Neural-network predictions for known or invented materials:

We ran ML-r2SCAN on a (101) slab of TiMoGe6 (P4/mmm, no. 123) and found that its surface energy is 1.08 J/m^2.

We ran ML-r2SCAN with HSE06 band edges on RhPb2 on BeTe(001) (remark: this method failed a lab check) and found that its Schottky barrier height for electrons is 1.95 eV.

We ran ML-r2SCAN+rVV10 with HSE06 band edges on V2AlC(0001) [P6_3/mmc]/Nd2O3(0001) [P-3m1] (remark: this method failed a lab check; 4f levels left out) and found that its Schottky barrier height for electrons is 0.98 eV.

We ran ML-r2SCAN+rVV10 with HSE06 band edges on a fluorine atom occupying a selenium lattice site (F_Se) in KCu2VSe4 (Ama2, no. 40) (remark: further charges may be stable) and found that its (+/0) thermodynamic transition level above the valence band edge is 0.62 eV.